# Machine-learning estimates for real and hypothetical materials

Co$_7$Al$_{22}$O$_{40}$ (cobalt aluminum oxide) in C2, (100) slab, from the bulk band edges
functional: ML-r2SCAN
VBM depth below vacuum: 5.21 eV

KPa2P3 in P-3m1, (11-20) surface
functional: ML-r2SCAN+rVV10
surface energy: 1.09 J/m^2

amorphous In72Sn19Ta9 oxide
functional: ML-r2SCAN+rVV10
remark: a learned potential made the glass
mass density ρ$_m$: 7.00 g/cm^3

Cs2USn3O12 in R-3m
functional: ML-r2SCAN
predicted E$_g$: 0.00 eV